Surrogate-model predictions for known or invented materials

Task: estimate the ML-r2SCAN+rVV10 result for monolayer PbI2 on ZrSiTe.
Answer: unrelaxed work of separation W_sep 0.2 J/m²

Task: estimate the ML-r2SCAN+rVV10 result for PtSe₂ monolayer on a CuZn (110) electrode.
Answer: unrelaxed work of separation W_sep 0.9 J/m²

Q: What does ML-r2SCAN+rVV10 give for phosphorene monolayer on a 1T-TaSe₂ electrode?
A: The unrelaxed work of separation W_sep is 0.3 J/m².

Q: What does ML-r2SCAN+rVV10 give for ZrSe₂ monolayer on a W (110) electrode?
A: The unrelaxed work of separation W_sep is 1.8 J/m².

Q: What does ML-r2SCAN+rVV10 give for WSi₂N₄ monolayer on a Td-MoTe₂ electrode?
A: The unrelaxed work of separation W_sep is 0.3 J/m².

Task: estimate the ML-r2SCAN+rVV10 result for PtSe₂ monolayer on a TiN (100) electrode.
Answer: unrelaxed work of separation W_sep 1.0 J/m²

Task: estimate the ML-r2SCAN+rVV10 result for PdS₂ monolayer on a ZrC (100) electrode.
Answer: unrelaxed work of separation W_sep 0.8 J/m²

Task: estimate the ML-r2SCAN+rVV10 result for WSSe monolayer (Se side down) on a PdTe₂ electrode.
Answer: unrelaxed work of separation W_sep 0.3 J/m²

Q: What does ML-r2SCAN+rVV10 give for ZrSe₃ monolayer on a Sn (100) electrode?
A: The unrelaxed work of separation W_sep is 0.7 J/m².

Q: What does ML-r2SCAN+rVV10 give for phosphorene monolayer on a VTe₂ electrode?
A: The unrelaxed work of separation W_sep is 0.3 J/m².

Task: estimate the ML-r2SCAN+rVV10 result for monolayer Bi2Te3 on 1T-TaS2.
Answer: unrelaxed work of separation W_sep 0.3 J/m²

Task: estimate the ML-r2SCAN+rVV10 result for monolayer HfS2 on TiTe2.
Answer: unrelaxed work of separation W_sep 0.3 J/m²

Task: estimate the ML-r2SCAN+rVV10 result for monolayer GeS on Co(10-10).
Answer: unrelaxed work of separation W_sep 2.9 J/m²

Q: What does ML-r2SCAN+rVV10 give for SnS₂ monolayer on a W (100) electrode?
A: The unrelaxed work of separation W_sep is 8.0 J/m².

Task: estimate the ML-r2SCAN+rVV10 result for monolayer HfS2 on Au(111).
Answer: unrelaxed work of separation W_sep 0.5 J/m²

Task: estimate the ML-r2SCAN+rVV10 result for InSe monolayer on a NiAl (110) electrode.
Answer: unrelaxed work of separation W_sep 0.4 J/m²

Q: What does ML-r2SCAN+rVV10 give for PdSe₂ monolayer on a Zn (101̄0) electrode?
A: The unrelaxed work of separation W_sep is 0.5 J/m².

Task: estimate the ML-r2SCAN+rVV10 result for Sb₂Te₃ monolayer on a Ru (0001) electrode.
Answer: unrelaxed work of separation W_sep 2.0 J/m²

Q: What does ML-r2SCAN+rVV10 give for ZrS₂ monolayer on a HfSiS electrode?
A: The unrelaxed work of separation W_sep is 0.3 J/m².

Task: estimate the ML-r2SCAN+rVV10 result for GeS monolayer on a NbSe₂ electrode.
Answer: unrelaxed work of separation W_sep 0.3 J/m²

Task: estimate the ML-r2SCAN+rVV10 result for monolayer ZrNCl on Cd(0001).
Answer: unrelaxed work of separation W_sep 0.4 J/m²

Q: What does ML-r2SCAN+rVV10 give for monolayer Bi2Se3 on Cu(100)?
A: The unrelaxed work of separation W_sep is 1.5 J/m².

Task: estimate the ML-r2SCAN+rVV10 result for monolayer Bi2Te3 on ZrSiS.
Answer: unrelaxed work of separation W_sep 0.3 J/m²

Task: estimate the ML-r2SCAN+rVV10 result for WSSe monolayer (S side down) on a Cu₃Au (111) electrode.
Answer: unrelaxed work of separation W_sep 0.7 J/m²

Task: estimate the ML-r2SCAN+rVV10 result for BiOBr monolayer on a PtTe electrode.
Answer: unrelaxed work of separation W_sep 0.2 J/m²

Q: What does ML-r2SCAN+rVV10 give for monolayer SnO on Ir(110)?
A: The unrelaxed work of separation W_sep is 3.0 J/m².

Task: estimate the ML-r2SCAN+rVV10 result for BiOI monolayer on an As (011̄2) electrode.
Answer: unrelaxed work of separation W_sep 0.3 J/m²

Task: estimate the ML-r2SCAN+rVV10 result for MoSSe monolayer (Se side down) on a Ru (112̄0) electrode.
Answer: unrelaxed work of separation W_sep 1.7 J/m²

Task: estimate the ML-r2SCAN+rVV10 result for ZrS₃ monolayer on a VS₂ electrode.
Answer: unrelaxed work of separation W_sep 0.3 J/m²

Task: estimate the ML-r2SCAN+rVV10 result for PbI₂ monolayer on a TaSe₂ electrode.
Answer: unrelaxed work of separation W_sep 0.2 J/m²

Q: What does ML-r2SCAN+rVV10 give for monolayer ZrS3 on Ir(110)?
A: The unrelaxed work of separation W_sep is 3.4 J/m².

Q: What does ML-r2SCAN+rVV10 give for MoSe₂ monolayer on a ZrSiTe electrode?
A: The unrelaxed work of separation W_sep is 0.3 J/m².